Surrogate-model predictions

Q: What does ML-r²SCAN+rVV10 give for L10 NbIr(100) on an orthorhombic CaAg(010) substrate?
A: The work of separation is 2.99 J/m².

Q: What does ML-r²SCAN+rVV10 give for cubic Fe(110) on a trigonal CaMg2As2(0001) substrate (remark: this method failed a lab check: work of separation)?
A: The work of separation is 1.45 J/m².

Q: What does ML-r²SCAN+rVV10 give for hexagonal YB2(10-11) on a cubic RbCl(100) substrate (remark: this method failed a lab check: work of separation)?
A: The work of separation is 0.43 J/m².

Q: What does ML-r²SCAN+rVV10 give for fcc Co(100) on a cubic RbCaF3(110) substrate (remark: this method failed a lab check: work of separation)?
A: The work of separation is 0.58 J/m².

Q: What does ML-r²SCAN+rVV10 give for P-6m2 NbN(10-10) on P-62m TaN(11-20)?
A: The work of separation is 2.69 J/m².

Task: estimate the ML-r²SCAN+rVV10 result for cubic YSb(100) on a C15 YRh2(111) substrate.
Answer: work of separation 2.08 J/m²

Task: estimate the ML-r²SCAN+rVV10 result for tetragonal K2MgH4(001) on a rhombohedral NaTmS2(10-14) substrate.
Answer: work of separation 0.61 J/m²

Q: What does ML-r²SCAN+rVV10 give for orthorhombic TiGe2(111) on a monoclinic Nb2Se(001) substrate?
A: The work of separation is 1.01 J/m².

Task: estimate the ML-r²SCAN+rVV10 result for Pm-3m Pd3Sn(111) on R-3c InF3(0001) (remark: this method failed a lab check: work of separation).
Answer: work of separation 0.75 J/m²

Q: What does ML-r²SCAN+rVV10 give for orthorhombic Zn2SnO4(101) [spinel (111)] on a hexagonal MoTe2(0001) substrate?
A: The work of separation is 0.6 J/m².

Q: What does ML-r²SCAN+rVV10 give for rutile-structured TiO2(100) covered by Al3Sc(111) (remark: this method failed a lab check: a work of adhesion's change between two substrates)?
A: The work of separation is 1.19 J/m².

Task: estimate the ML-r²SCAN+rVV10 result for tetragonal MnGa(001) on an orthorhombic BaZnF4(010) substrate (remark: this method failed a lab check: work of separation).
Answer: work of separation 0.68 J/m²

Q: What does ML-r²SCAN+rVV10 give for P63/mmc Ho(0001) on Fd-3m ScNi2(111)?
A: The work of separation is 3.51 J/m².

Task: estimate the ML-r²SCAN+rVV10 result for tetragonal BaSe3(001) on an orthorhombic MgSiN2(010) substrate.
Answer: work of separation 0.77 J/m²

Q: What does ML-r²SCAN+rVV10 give for tetragonal TaMoN(001) on a monoclinic Nb2Se(100) substrate?
A: The work of separation is 1.57 J/m².

Task: estimate the ML-r²SCAN+rVV10 result for Pm-3m NiAl(110) on Fddd Ag2SO4(011) (remark: this method failed a lab check: work of separation).
Answer: work of separation 1.9 J/m²